## bilayer SrBr2
ML-r2SCAN+rVV10 results
remark: this method failed a lab check
W<sub>sep</sub>: 0.22 J/m²

## bilayer Ta3SiAl6
ML-r2SCAN+rVV10 results
remark: this method failed a lab check
W<sub>sep</sub>: 0.39 J/m²

## bilayer Nb2SbTe2
ML-r2SCAN+rVV10 results
remark: this method failed a lab check
W<sub>sep</sub>: 0.40 J/m²

## bilayer Cd<sub>2</sub>CuO<sub>2</sub>Br<sub>2</sub>
ML-r2SCAN+rVV10 results
remark: this method failed a lab check
W<sub>sep</sub>: 0.27 J/m²